# Machine-learning estimates for known or invented materials (not simulated directly)

We ran ML-r2SCAN on ZrZnCr2SnF14 (space group C2/m, No. 12) and found that its E_f is -3.04 eV atom⁻¹.
We ran ML-r2SCAN on a dilute Ru solute in Bi (space group I41/amd) and found that its ΔH_sol (elemental solute reference) is 1.83 eV.
We ran ML-r2SCAN+rVV10 on the (110) surface of CuAlSnSe4 (space group I-4) and found that its specific surface energy is 0.67 J/m^2.
When the ZrTe (10-10) (P-6m2)/GaAs (110) (F-43m) interface is calculated with ML-r2SCAN+rVV10 with HSE06 band edges (remark: this method failed a lab check), the n-type barrier height is 0.79 eV.
We ran ML-r2SCAN+U and HSE06 on Sr2PdTiO6 (space group R3, No. 146) and found that its electronic contribution to the dielectric constant is 6.17.
We ran ML-HSE06 on Al13Te33 (space group C2, No. 5) and found that its E_f is -0.39 eV atom⁻¹.
When the O_N defect in pyrite-type SiN2 is calculated with an ML model of the study of a defect (r2SCAN, against HSE06's band edges) (remark: further charges may be stable), the defect formation energy E_f (EF at midgap, most favorable chemical potentials) is 1.68 eV.
When the (001) surface of Eu4In2Rh (space group I4_1/amd, No. 141) is calculated with ML-r2SCAN, the specific surface energy is 0.69 J/m^2.
When the (011) surface of BaSeO4 (barium selenate) (space group P2_1/c, No. 14) is calculated with ML-r2SCAN+rVV10, the VBM depth below vacuum is 7.37 eV.
When the (101) surface of ScPtAl2 (space group P4/mmm, No. 123) is calculated with ML-r2SCAN, the specific surface energy is 1.61 J/m^2.
We ran ML-r2SCAN on the (001) surface of Cu2InSn2 (space group C2/c) and found that its vacuum work function is 4.30 eV.
When the La–Te antisite pair in BaLaCuTeSe2 (space group I-42m, No. 121) (charge: 0) is calculated with ML-r2SCAN+rVV10, the defect formation energy E_form of a closely spaced antisite pair is 6.26 eV.
When Pt3In/InGaAs2 (110) is calculated with ML-r2SCAN, the interface energy per unit area is 0.29 J/m^2.
We ran ML-r2SCAN+rVV10 on InGaP2 (112) (P-4m2) [zincblende (110)]/MnS (100) (Fm-3m) (remark: this method failed a lab check) and found that its interfacial work of separation is 0.60 J/m^2.
When amorphous As16Zr5S79 is calculated with ML-r2SCAN+rVV10 (remark: a learned potential made the glass), the energy of formation is -0.09 eV atom⁻¹.
We ran ML-r2SCAN+rVV10 on amorphous Hf50Y32Zr18 oxide (remark: a learned potential made the glass) and found that its energy of formation is -3.77 eV atom⁻¹.